# Predictions of a model fitted to DFT for materials that may not exist (not calculations)

Calculations on LiMgBN₂ [I-4m2, tetragonal] with ML-HSE06 yield a predicted band gap of 3.86 eV.